Rough figures, taken from calculations and perturbed at random.

For reference, the approximate r2SCAN binding energy (positive if they attract) (Al_Zr(-1) + C_O(-2) → Al_Zr–C_O(-3)) for an Al_Zr-C_O pair in ordered Hf0.5Zr0.5O2 (Pc, an ordered alloy) is -0.15 eV.
For reference, the approximate HSE06 segregation energy (from the interior of Si0.75Ge0.25) for substitutional Se on Ge or Si sites at the Si0.75Ge0.25/Si(001) interface (1.69×10¹⁴ per cm²) (remark: the alloy is an ordered stand-in) is about 0.05 eV.
Note that the approximate r2SCAN+rVV10 with HSE06 band edges hole barrier from the lower sheet into the upper for 1L-BiOCl/1L-WSSe (remark: this method failed a lab check: barrier for holes) is about 2.76 eV.
Approximate r2SCAN predicts the segregation energy (from the interior of Si) for B substituting for Ge or Si at the Ge/Si(001) heterointerface (0.84×10¹⁴ per cm²) to be -0.3 eV.
With exchange and correlation described by approximate r2SCAN, the migration barrier (in all three dimensions) for the Si–vacancy pair moving on the Cd sublattice in cadmium telluride (CdTe) (net charge 0) is about 1.76 eV.
The table lists the approximate r2SCAN+rVV10 with HSE06 band edges electron barrier for V(110) deposited on Hf-ended SrHfO3(101) as about 1.80 eV.
